# A fitted model's guesses for real and hypothetical materials

We ran ML-r2SCAN meta-GGA on K₂CuHgF₆ in I4/mmm and found that its conduction-band effective mass is 1.79 m0. When Cs₄Ti₂(PO₄)F₉ in P2₁/c is calculated with ML-r2SCAN meta-GGA, the conduction-band effective mass is 48 m0. We ran ML-r2SCAN+rVV10 on Hg₆Ge₃Te₄Se₈ in R-3m and found that its conduction-band effective mass is 0.163 m0. When TlPO₂F₂ in Cmcm is calculated with ML-r2SCAN+rVV10, the conduction-band effective mass is 0.70 m0.